Surrogate-model predictions

Compound  Space group  Functional  Predicted energy band gap [eV]
Mo<sub>2</sub>Ni<sub>6</sub>Ir  Fmmm, No. 69  ML-DFT-r2SCAN  0.00